Machine-learning estimates, not calculations

We ran estimated HSE06 on As on Ga's site next to K on Ga's site in wurtzite GaN (space group P63mc) and found that its binding energy (positive if they attract) (As_Ga(+2) + K_Ga(-1) → As_Ga–K_Ga(+1)) is 1.56 eV.

We ran ML-predicted HSE06 on carbon on the phosphorus site next to interstitial cobalt in indium monophosphide (InP) and found that its binding energy (positive if they attract) (between neutral defects) is 1.92 eV.

We ran ML-HSE06 on phosphorus on the cadmium site next to interstitial chlorine in cadmium(II) telluride (CdTe) and found that its binding energy (positive if they attract) (P_Cd(+1) + Cl_i(+1) → P_Cd–Cl_i(+2)) is 0.35 eV.

When germanium on the silicon site next to germanium on the silicon site in 3C-carborundum is calculated with ML-HSE06, the binding energy (positive if they attract) (between neutral defects) is -0.06 eV.

When Se on O's site next to interstitial Cr in HfZrO4 (space group Pc) (an ordered alloy) is calculated with surrogate HSE06, the binding energy (positive if they attract) (Fermi level at mid-gap) is 0.59 eV.

We ran estimated HSE06 on Mg on Mo's site next to Ti on Mo's site in 2H-MoS2 (space group P63/mmc) and found that its binding energy (positive if they attract) (between neutral defects) is 0.65 eV.

We ran ML-predicted HSE06 on phosphorus on the hafnium site next to tin on the hafnium site in baddeleyite-type hafnium(IV) oxide and found that its binding energy (positive if they attract) (P_Hf(+1) + Sn_Hf(0) → P_Hf–Sn_Hf(+1)) is 0.28 eV.

We ran estimated HSE06 on S on Si's site next to interstitial Fe in diamond cubic Si (space group Fd-3m) and found that its binding energy (positive if they attract) (Fermi level at mid-gap) is 0.57 eV.

We ran estimated HSE06 on lanthanum on the aluminum site next to silicon on the oxygen site in α-aluminum(III) oxide (space group R3̄c) and found that its binding energy (positive if they attract) (La_Al(0) + Si_O(0) → La_Al–Si_O(0)) is 0.99 eV.

When Be on Si's site next to Te on N's site in beta-Si3N4 (space group P63/m) is calculated with estimated HSE06, the binding energy (positive if they attract) (Fermi level at the valence band's top) is 4.64 eV.

When aluminum on the titanium site next to iron on the titanium site in anatase (titanium(IV) oxide) is calculated with ML-estimated HSE06, the binding energy (positive if they attract) (Al_Ti(-1) + Fe_Ti(-2) → Al_Ti–Fe_Ti(-3)) is -0.1 eV.

When indium on the lanthanum site next to strontium on the lanthanum site in rhombohedral lanthanum aluminium oxide is calculated with surrogate HSE06, the binding energy (positive if they attract) (In_La(0) + Sr_La(0) → In_La–Sr_La(0)) is 0.21 eV.

When B on Be's site next to Hf on Be's site in wurtzite BeO (space group P63mc) is calculated with surrogate HSE06, the binding energy (positive if they attract) (Fermi level at mid-gap) is -1.09 eV.

When arsenic on the nitrogen site next to phosphorus on the boron site in zinc-blende boron nitride is calculated with ML-HSE06, the binding energy (positive if they attract) (As_N(0) + P_B(0) → As_N–P_B(0)) is 0.98 eV.

We ran ML-HSE06 on niobium on the gallium site next to silicon on the gallium site in gallium monoarsenide (GaAs) and found that its binding energy (positive if they attract) (between neutral defects) is 0.09 eV.

When boron on the indium site next to silicon on the indium site in indium gallium zinc oxide (InGaZnO₄) (space group P2/m) (modeled as an ordered alloy) is calculated with ML-predicted HSE06, the binding energy (positive if they attract) (B_In(0) + Si_In(+1) → B_In–Si_In(+1)) is 0.41 eV.

We ran surrogate HSE06 on Mo on W's site next to Zr on W's site in 2H-WS2 (space group P63/mmc) and found that its binding energy (positive if they attract) (Mo_W(0) + Zr_W(0) → Mo_W–Zr_W(0)) is -0.1 eV.

We ran ML-predicted HSE06 on lithium on the copper site next to tellurium on the oxygen site in cuprite red copper oxide and found that its binding energy (positive if they attract) (Li_Cu(0) + Te_O(+2) + h⁺ → Li_Cu–Te_O(+3)) is 0.74 eV.

When iron on the zinc site next to lithium on the zinc site in zinc monoselenide (ZnSe) is calculated with ML-HSE06, the binding energy (positive if they attract) (Fe_Zn(0) + Li_Zn(-1) → Fe_Zn–Li_Zn(-1)) is 0.04 eV.

When niobium on the silicon site next to zirconium on the silicon site in hafnon (hafnium(IV) silicate) is calculated with estimated HSE06, the binding energy (positive if they attract) (Nb_Si(+1) + Zr_Si(+1) → Nb_Si–Zr_Si(+2)) is -0.06 eV.

When hafnium on the zirconium site next to tungsten on the zirconium site in monoclinic zirconium(IV) oxide is calculated with ML-HSE06, the binding energy (positive if they attract) (Hf_Zr(0) + W_Zr(-1) → Hf_Zr–W_Zr(-1)) is -0.02 eV.

When boron on the silicon site next to sodium on the silicon site in α-quartz silicon(IV) oxide (space group P3₂21) is calculated with ML-HSE06, the binding energy (positive if they attract) (B_Si(-1) + Na_Si(-3) → B_Si–Na_Si(-4)) is -1.79 eV.

When S on O's site next to a vacancy of O in rutile GeO2 (space group P42/mnm) is calculated with surrogate HSE06, the binding energy (positive if they attract) (S_O(0) + v_O(+2) → S_O–v_O(+2)) is 0.78 eV.

When F on O's site next to interstitial Co in bixbyite In2O3 (space group Ia-3) is calculated with ML-estimated HSE06, the binding energy (positive if they attract) (F_O(+1) + Co_i(+2) → F_O–Co_i(+3)) is -0.76 eV.